Surrogate-model predictions

When vanadium at an interstitial site next to Fe at an interstitial site in Si-I is calculated with ML-estimated hybrid DFT (HSE06), the binding energy (> 0 is attractive) for E_F at the VBM is -0.19 eV.
We ran ML-predicted HSE06 on substitutional Zr on the B site immediately neighbouring La on the B sublattice in zinc-blende BAs and found that its pair binding energy at total charge +1 is 0.09 eV.
We ran surrogate HSE06 on a complex of a single Ni interstitial and a single Fe atom replacing Hf at nearest-neighbour separation in polar orthorhombic HfO2 (space group Pca21) and found that its binding energy (positive if they attract) (Fe_Hf(-1) + Ni_i(+2) → Fe_Hf–Ni_i(+1)) is 0.9 eV.
When As occupying one Ca site paired with As occupying one Ca site at nearest-neighbour distance in fluorite CaF2 is calculated with estimated HSE06, the defect-pair binding energy for As_Ca(-1) + As_Ca(+1) → As_Ca–As_Ca(0) is 2.13 eV.
When the P-on-Zr substitution with the N-on-O substitution as its nearest neighbour in monoclinic ZrO2 is calculated with surrogate HSE06, the binding energy (positive if they attract) (N_O(+4) + P_Zr(+1) → N_O–P_Zr(+5)) is 1.18 eV.
We ran ML-HSE06 on a complex of the F interstitial and the Zn interstitial at nearest-neighbour separation in wurtzite ZnO and found that its binding energy with the Fermi level at the valence band's top is 0.56 eV.
We ran ML-HSE06 on substitutional As on the Ga sublattice next to Si on the Ga site in wurtzite GaN (space group P63mc) and found that its binding energy for all-neutral constituents is 0.24 eV.
When an extra, interstitial Li atom beside Sn on the Si site in β-Si3N4 is calculated with estimated HSE06, the energy gain upon Sn_Si(0) + Li_i(+1) → Sn_Si–Li_i(+1) is 0.13 eV.